compound	space group	case	functional	remark	result
WP2 on AlP(110)	-	-	ML-r²SCAN with HSE06 band edges	this method failed a lab check	n-type barrier height 0.71 eV
La$_6$Mg$_6$AlGa$_3$Te$_{15}$O$_6$	P$\bar{1}$, No. 2	-	ML-r2SCAN meta-GGA	-	estimated energy band gap 1.53 eV
Na$_4$ZnP$_2$	R$\bar{3}$m, No. 166	(10$\bar{1}$4) face, from the bulk band edges	ML-HSE06 hybrid DFT	-	ionisation energy 3.41 eV
CsK$_2$Au$_7$	Amm2, No. 38	(001) face	ML-RPBE	-	DFT (RPBE) adsorption energy for C* 4.40 eV